Within ML-r2SCAN with HSE06 band edges, nitrogen on the tellurium site in Cu₂CdGeTe₂S₂ in C2 (remark: further charges may be stable) is found to have a transition level below conduction band (0/-1) of 1.02 eV.

N on O's site in BaO in P63/mmc was studied in ML-r2SCAN with HSE06 band edges (remark: further charges may be stable), where its transition level below conduction band (0/-1) equals 1.57 eV.

Within ML-r2SCAN+rVV10 with HSE06 band edges, Co on Ga's site in InGaAlSb3 in Imm2 (remark: further charges may be stable) is found to have a transition level below conduction band (0/-1) of 0.86 eV.

Within ML-HSE, I on Se's site in Cu2MgSnTe2Se2 in C2 (remark: further charges may be stable) is found to have a transition level below conduction band (0/-1) of 0.03 eV.

Within ML-HSE, tin on the antimony site in half-Heusler YNiSb (remark: further charges may be stable) is found to have a transition level below conduction band (0/-1) of 0.39 eV.

Germanium on the antimony site in K₃SbO₃ in I-43m was studied in ML-r2SCAN with HSE06 band edges (remark: further charges may be stable), where its transition level below conduction band (0/-1) equals 2.04 eV.

Within ML-r2SCAN with HSE06 band edges, a hydrogen interstitial defect in ZnAu₂F₈ in P2₁/c (remark: further charges may be stable) is found to have a transition level below conduction band (0/-1) of 0.41 eV.

Within ML-r2SCAN with HSE06 band edges, nitrogen on the oxygen site in KNa₂BO₃ in Pmmn (remark: further charges may be stable) is found to have a transition level below conduction band (0/-1) of 1.43 eV.